# ML estimates for materials that may not exist

[ML-RPBE] (010)-oriented CdNiO4V surface [Cmcm]: nitrogen adsorption energy calculated with the RPBE functional = 1.96 eV
[ML-HSE06] AgH6IrLi2 [P-3m1]: estimated energy band gap = 3.16 eV
[ML-r2SCAN] (100)-oriented Co3GeMn2 surface [Cmmm]: surface energy = 2.09 J m-2
[ML-r2SCAN+rVV10 with HSE06 band edges] YGa2(11-20) (P6/mmm) on top of Sr4P2O(001) (I4/mmm) (remark: this method failed a lab check): n-type Schottky barrier = 0.56 eV
[ML-r2SCAN] Ag3As4Ge2Nb3O23 [Pc]: static k value = 16.9
[ML-r2SCAN] As2BeGe [Pna2_1], T/K = 300: k_L (no isotope scattering) = 42 W/mK
[ML-HSE06] La2Rb2SSc2 [I4/mmm]: estimated energy band gap = 0.00 eV
[ML-r2SCAN+rVV10 with HSE06 band edges] monolayer Bi2Te3 on Zn(10-10) (remark: this method failed a lab check): n-type Schottky barrier = -0.64 eV